Estimated by a model fitted to DFT

| compound | method | remark | result |
|---|---|---|---|
| cubic AlP(110)/orthorhombic Bi₂SiO₅(110) | ML-estimated r2SCAN+rVV10 | - | work of interfacial separation 1.88 J/m2 |
| Fd-3m LiGa(111) on R-3c Ga2O3(0001) | ML-estimated r2SCAN+rVV10 | this method failed a lab check: work of separation | work of interfacial separation 1.93 J/m2 |
| cubic NbO(100)/tetragonal CuAl₂(211) | ML-estimated r2SCAN+rVV10 | - | work of interfacial separation 3.17 J/m2 |
| cubic La(100)/tetragonal TiAl(110) | ML-estimated r2SCAN+rVV10 | - | work of interfacial separation 2.26 J/m2 |
| monoclinic Ta₂O₅(100)/cubic ZnAl₂O₄(111) | ML-estimated r2SCAN+rVV10 | - | work of interfacial separation 2.27 J/m2 |
| tetragonal NbAs(001)/tetragonal PdHg(101) | ML-estimated r2SCAN+rVV10 | - | work of interfacial separation 3.07 J/m2 |
| CuZn(110) on Ca-ended CaTiO3(010) (orthorhombic perovskite structure) | ML-estimated r2SCAN+rVV10 | this method failed a lab check: a work of adhesion's change between two substrates | work of separation (WoS) 0.86 J/m2 |
| orthorhombic PdGe(011)/cubic PtAl(111) | ML-estimated r2SCAN+rVV10 | - | work of interfacial separation 2.88 J/m2 |
| rock-salt ErAs(100)/cubic BaSnO₃(110) | ML-estimated r2SCAN+rVV10 | this method failed a lab check: work of separation | work of interfacial separation 1.41 J/m2 |
| Pu2C3-type Y₂C₃(110)/cubic AgBr(111) | ML-estimated r2SCAN+rVV10 | this method failed a lab check: work of separation | work of interfacial separation 2.12 J/m2 |
| cubic ZnSe(111)A/cubic ZnS(111)B | ML-estimated r2SCAN+rVV10 | - | work of interfacial separation 1.61 J/m2 |
| AlN(112̄0)–Au(111) interface | ML-estimated r2SCAN+rVV10 | this method failed its lab check | work of separation (WoS) 1.34 J/m2 |
| WO₂(111)–Cu₃Au(111) interface | ML-estimated r2SCAN+rVV10 | this method has passed no lab check, and failed one on pairs that react | work of separation (WoS) 1.83 J/m2 |
| hexagonal La(0001)/B2 VTc(111) | ML-estimated r2SCAN+rVV10 | - | work of interfacial separation 3.54 J/m2 |
| Pnnm FeAs2(010) on P312 SrGeTeO6(11-20) | ML-estimated r2SCAN+rVV10 | - | work of interfacial separation 1.55 J/m2 |
| hexagonal Ti(101̄0)/cubic MgAu(100) | ML-estimated r2SCAN+rVV10 | - | work of interfacial separation 3.29 J/m2 |
| hexagonal Sr(101̄1)/orthorhombic V₃B₄(001) | ML-estimated r2SCAN+rVV10 | - | work of interfacial separation 1.48 J/m2 |
| bcc Nb(100)/L12 CuAu₃(110) | ML-estimated r2SCAN+rVV10 | - | work of interfacial separation 4.2 J/m2 |
| monoclinic Ni₃Sn₄(100)/monoclinic Pt₃Si(110) | ML-estimated r2SCAN+rVV10 | - | work of interfacial separation 3.1 J/m2 |
| P21/m TiS3(001) on Imma Zn2SnO4(100) [spinel (110)] | ML-estimated r2SCAN+rVV10 | - | work of interfacial separation 0.5 J/m2 |
| X₁-La₂SiO₅(100)/cubic SrCl₂(110) | ML-estimated r2SCAN+rVV10 | - | work of interfacial separation 0.72 J/m2 |
| tetragonal WB(001)/orthorhombic BiTi₈O₇(010) | ML-estimated r2SCAN+rVV10 | - | work of interfacial separation 2.73 J/m2 |
| marcasite-type NiSb₂(010)/tetragonal FePt(101) | ML-estimated r2SCAN+rVV10 | - | work of interfacial separation 1.9 J/m2 |
| orthorhombic W₂C(010)/hexagonal Be(0001) | ML-estimated r2SCAN+rVV10 | - | work of interfacial separation 4.52 J/m2 |